Please note that all values here are machine-learned estimates of the indicated method's results, not actual calculations or measurements. Some random noise has been added.

For a film of Pb(111) on X1 oxyorthosilicate-type La$_{2}$SiO$_{5}$(100) with 12.4 C atoms per square nanometre at the interface (remark: not checked against measurements), we find the surrogate DFT-r2SCAN relaxed film-substrate work of separation to be 0.0 J m⁻².
Using surrogate r2SCAN+rVV10, we find that the relaxed adhesion energy (work per area to split the interface, minimized over which surface keeps the impurity) for the Pd(001)/In$_{2}$O$_{3}$(110) (bixbyite type) interface after the addition of 0.89 ML of S (remark: this method failed a lab check: a work of adhesion's change between two substrates) is about 0.49 J m⁻².
The surrogate r2SCAN+rVV10 prediction for the relaxed separation work of Cd(0001)/rock salt-type ZrC(001) with a sheet density of 1.3e15 F atoms per cm² between film and substrate (remark: this method has passed no lab check, and failed one on pairs that react) is 1.2 J m⁻².
With the surrogate DFT-r2SCAN functional, the work of adhesion (energy per area to part the interface into relaxed surfaces, leaving the impurity where the energy is lower) for Cu(111)/rock salt-type TiN(001) with an amount of S equivalent to 1/3 ML between film and substrate (remark: not checked against measurements) works out to 0.6 J m⁻².
The surrogate DFT-r2SCAN functional places the work of adhesion (energy per area to part the interface into relaxed surfaces, leaving the impurity where the energy is lower) for Pb(111) on V-terminated 211 MAX-type V$_{2}$AlC(0001) with Cl at a coverage of 1/3 ML between them (remark: not checked against measurements) at about 1.24 J m⁻².
The work of separation (relaxed separated slabs minus the joined interface, per unit area, with the impurity on its preferred side) that surrogate DFT-r2SCAN assigns to the Mo(110)/antifluorite-type Na$_{2}$O(111) junction incorporating 8.7e14 F atoms per square centimetre (remark: not checked against measurements) is 0.4 J m⁻².
Here the work of separation (relaxed separated slabs minus the joined interface, per unit area, with the impurity on its preferred side) for Ag(111) in contact with rhombohedral perovskite-type LaAlO$_{3}$(10$\bar{1}$4) across an interface containing H at a dose of 1.4e15 cm^-2 (remark: this method failed a lab check: a work of adhesion's change between two substrates) is given by surrogate r2SCAN+rVV10 as 0.7 J m⁻².
The impurity-modified work of separation that surrogate r2SCAN+rVV10 assigns to an overlayer of K(110) on rock salt-type TiC(110) with 7.6 S atoms per square nanometre at the buried interface (remark: this method has passed no lab check, and failed one on pairs that react) is 1.48 J m⁻².
The surrogate DFT-r2SCAN number for the relaxed work of separation of the In(101)-on-Co2Si-type Ni$_{2}$Si(210) interface carrying H at a dose of 2.4e14 cm^-2 (remark: not checked against measurements) is about 1.24 J m⁻².
Surrogate r2SCAN+rVV10 predicts the work of separation (relaxed separated slabs minus the joined interface, per unit area, with the impurity on its preferred side) for the Cu(111)/MnP-type NiSi(011) junction incorporating N impurities at 5.3e14 cm⁻² (remark: this method has passed no lab check, and failed one on pairs that react) to be 2.5 J m⁻².
Method: surrogate r2SCAN+rVV10; property: work of separation after relaxation; structure: the RuAl(110)-on-α-MoB-type WB(112) interface carrying N at an areal density of 7.8 nm^-2 (remark: this method has passed no lab check, and failed one on pairs that react); value: 3.00 J m⁻².
System: an interface holding a sheet density of 6.3e14 B atoms per cm² between Ru(0001) and HfO$_{2}$(001) (baddeleyite type) (remark: this method failed a lab check: a work of adhesion's change between two substrates); functional: surrogate r2SCAN+rVV10; work of adhesion (energy per area to part the interface into relaxed surfaces, leaving the impurity where the energy is lower): 2.15 J m⁻².
For a system consisting of Re(0001) deposited over 1.2e15 Cl atoms per square centimetre on TaN-terminated TaN(11$\bar{2}$1) (ε-TaN type) (remark: this method has passed no lab check, and failed one on pairs that react), the surrogate r2SCAN+rVV10 interfacial work of separation (both surfaces relaxed, impurity retained by the one that binds it more strongly) is about 2.11 J m⁻².
The work of separation after relaxation that surrogate DFT-r2SCAN assigns to the TiN(001)/CrB-type VB(101) junction incorporating H impurities at 7.4e14 cm⁻² (remark: not checked against measurements) is 1.06 J m⁻².
For the Cu(001)/TiO2-terminated cubic perovskite-type BaTiO$_{3}$(001) junction incorporating 10.1 atoms/nm² of H (remark: not checked against measurements), we find the surrogate DFT-r2SCAN relaxed work of adhesion to be about 0.5 J m⁻².
The predicted impurity-modified work of separation for an overlayer of Ag(001) on anti-rutile-type Ti$_{2}$N(101) with C at an areal density of 6.4 nm^-2 at the buried interface (remark: this method has passed no lab check, and failed one on pairs that react), using surrogate r2SCAN+rVV10, is 1.79 J m⁻².
